Output of a DFT surrogate

[ML-r²SCAN] Sm3NS3 [Pnma]: low-frequency dielectric constant = 18.1